Estimates, from a fitted model

For each compound: ML-estimated high-frequency dielectric constant; ML-estimated atomic volume Ω [Å³]; ML-estimated band gap [electron volts]; ML-estimated total thermal conductivity [W m⁻¹ K⁻¹]
SnAs2S6 = 7.0 23.7 2.08 2.24
P63mc Al0.2744Y0.0056In0.04Ga0.68N = 4.8 11.42 3.71 16.7
Pb3ZnNb2O9 = 5.9 13.55 3.24 1.23
Ti2Dy2Ba12Se3S16 = 5.4 28.1 2.06 0.64
Zr0.64Sn0.36O2 = 4.3 11.83 4.71 13.0
Ca2Si3O8 = 2.9 10.51 7.38 5.6
BiBr9Cd3 = 4.3 30.8 3.22 0.420
GaNO4 = 2.5 13.23 4.66 2.76
ordered Ba0.8Ca0.2O = 3.8 19.64 4.19 1.45
In12Mg2Ca2Te22 = 8 34.2 1.19 0.73
CePt2O6 = 7.9 12.17 1.65 10.8
SnSi2S7Ag4 = 6.4 21.6 2.24 0.240
Al0.92Ga0.08N = 4.2 10.54 5.76 31.8
RbTl3Cl10 = 3.3 29.7 3.18 0.487
BaTi0.92Hf0.08O3 = 5.3 12.96 3.25 3.21
Fe2Tl2Ge3F18 = 2.2 14.74 3.92 1.07
Sr2Hg2Tm12O22 = 3.9 14.00 4.15 1.62
Cr8S9O3 = 9 15.27 1.18 3.77
PbC2I4N4 = 4.5 28.1 2.24 1.43
FeMn7O12 = 6.1 10.34 1.57 3.77
CdMnCe2O6 = 5.4 12.80 1.68 2.39
BaYAlO4 = 3.5 14.45 6.01 2.18
TmRb2I5 = 3.4 45.1 3.74 0.50
Zr2K3P5S18 = 4.7 25.1 2.67 1.09